Properties predicted by machine learning for possibly hypothetical materials (not calculations).

With ML-r2SCAN, from the Fermi surface, we obtain for Ta₃Si₄Mo₃As₁₃ (Cmcm) a ⟨ω_p⟩ of 1.74 eV.